A fitted model's guesses (not first-principles results):

Crystal, Symmetry, Functional, Estimated band gap [eV]
Ti2AsSe, R3m, ML-DFT-r2SCAN, 0.00